Q: What does ML-r2SCAN+rVV10 give for tetragonal cesium silver chloride (Cs₂AgCl₅) (I4mm)?
A: The m_dh* is 5.7 m₀.

Q: What does ML-r2SCAN+rVV10 give for monoclinic barium scandium niobium selenide (Ba₂ScNbSe₆) (P2₁/c)?
A: The m_dh* is 1.06 m₀.

Task: estimate the ML-r2SCAN+U result for triclinic SbTiCrO₅ (P1̄).
Answer: m_dh* 3.69 m₀

Task: estimate the ML-r2SCAN+rVV10 result for MgCoO2Br (Aem2).
Answer: m_dh* 4.6 m₀

Task: estimate the ML-r2SCAN+U result for rhombohedral scandium aluminum chromium oxide (ScAlCr₂O₆) (R3).
Answer: m_dh* 9.4 m₀

Q: What does ML-r2SCAN meta-GGA give for monoclinic EuTeO₃ (P2₁/c)?
A: The m_dh* is 27.9 m₀.

Q: What does ML-r2SCAN meta-GGA give for monoclinic platinum tin telluride (PtSnTe) (P2₁)?
A: The m_dh* is 0.69 m₀.

Q: What does ML-r2SCAN meta-GGA give for cubic SnTeS (P2₁3)?
A: The m_dh* is 3.54 m₀.